Properties predicted by machine learning for possibly hypothetical materials (not calculations)

With ML-r²SCAN, quasi-harmonic to first order, we obtain for CaBiS3 (R3, #146) an α_V/3 at room temperature (r2SCAN) of 11.2 ppm/K.

With ML-r²SCAN+rVV10, we obtain for P42/mnm MgF2(100) on P-3m1 BaMg2Sb2(0001) (remark: this method failed a lab check) an ideal work of separation of 0.51 J/m2.

Calculations on Ge11H12O2S2 (P21) with ML-r²SCAN+rVV10 yield a shear modulus G of 7.7 GPa.

Calculations on a Ta3Pb/a-HfO2 stack with ML-r²SCAN (remark: a learned potential made the glass) yield a W_sep (unrelaxed) of 0.95 J/m2.

With ML-r²SCAN+rVV10, we obtain for BaZnOS(010) (Cmcm) on a TaON(11-1) (P21/c) substrate (remark: this method failed a lab check) an ideal work of separation of 0.71 J/m2.

With ML-r²SCAN+rVV10, we obtain for monolayer ZrS3 on Pb(100) a W_ad (unrelaxed) of 0.36 J/m2.

With ML-r²SCAN+rVV10 with HSE06 band edges, we obtain for P42/nmc Zn3P2(100) on Pnma CaZrO3(100) a valence band offset E_v(Zn3P2) − E_v(CaZrO3) of 3.61 eV.

Calculations on Au(111) (Fm-3m) on top of CaZn2As2(0001) (P-3m1) with ML-r²SCAN+rVV10 with HSE06 band edges (remark: this method failed a lab check) yield a Schottky barrier to the conduction band of 1.01 eV.

With ML-r²SCAN with HSE06 band edges, we obtain for CaAl2 on 6H-SiC(000-1) (remark: this method failed a lab check) a Schottky barrier to the conduction band of 1.69 eV.

Calculations on the interface of Al0.6875Ga0.3125P0.625Sb0.375 with In0.0625Al0.75Ga0.1875As0.5P0.5, coherently strained to (001)-oriented InP with ML-HSE06 + SOC (remark: this method failed a lab check) yield a valence band offset E_v(Al0.6875Ga0.3125P0.625Sb0.375) − E_v(In0.0625Al0.75Ga0.1875As0.5P0.5) of 0.39 eV.

With ML-HSE06 + SOC, we obtain for the interface of Ga0.875In0.125As with Ga0.625Al0.375As, coherently strained to (001)-oriented GaAs0.9375Sb0.0625 (remark: this method failed a lab check) a valence band offset E_v(In0.125Ga0.875As) − E_v(Al0.375Ga0.625As) of 0.24 eV.

Calculations on BAs(001) covered by TiB with ML-r²SCAN yield an areal energy density of the interface of 1.54 J/m2.

With ML-r²SCAN+rVV10, we obtain for BL CoI2 (remark: this method failed a lab check) a W_sep of 0.217 J/m2.

With ML-r²SCAN+rVV10, we obtain for Ge3Mo2O12 (C2/c, #15) a predicted E_gap of 2.46 eV.

Calculations on Ni and Ru on each other's sites in Ra3NiRu2O9 (P63/mmc) (charge: 0) with ML-r²SCAN+U yield a ΔE for site exchange of a nearby atom pair of 1.85 eV.

With ML-r²SCAN+rVV10, we obtain for Nb5Se4(100) (I4/m) on a ScNiBi(110) (F-43m) substrate (remark: this method failed a lab check) an ideal work of separation of 0.98 J/m2.

With ML-r²SCAN, we obtain for a neutral O-site vacancy in GdNa2O4 (Pbam, #55) (O-rich) a formation enthalpy of 0.05 eV.

Calculations on IrMgSr2O6 (Fm-3m, #225) with ML-r²SCAN yield a CBM effective mass of 0.94 m0.

With ML-r²SCAN+rVV10, we obtain for Na(110) (Im-3m) on a WS2(0001) (P63/mmc) substrate (remark: this method failed a lab check) an ideal work of separation of 0.57 J/m2.

With ML-r²SCAN, we obtain for Ru3Cu on amorphous Al2O3 with 4.5 O/nm² between them (remark: a learned potential made the glass; this method failed a lab check) an effective work function of the metal on the dielectric of 5.35 eV.

Calculations on AuSn(0001) (P63/mmc) on a Bi2Se3O10(110) (C2/c) substrate with ML-r²SCAN+rVV10 (remark: this method failed a lab check) yield an ideal work of separation of 0.45 J/m2.

Calculations on SrBe2As2 (Pnma) with ML-r²SCAN and r²SCAN+rVV10 yield a static k value of 15.3.

With ML-r²SCAN+rVV10, we obtain for amorphous W66Ir29Al5 oxide (remark: a learned potential made the glass) a Young modulus of 45.6 GPa.

With ML-r²SCAN, we obtain for a (100) slab of Cd4Zn2Sc9B12 (P42/mcm, #132) a surface energy per unit area of 1.66 J/m2.